{"formula": "Ga₃TiO₆", "sg": "#11", "xc": "ML-r²SCAN+U", "remark": "without LO-TO splitting", "highest zone-center phonon frequency [cm⁻¹]": 763}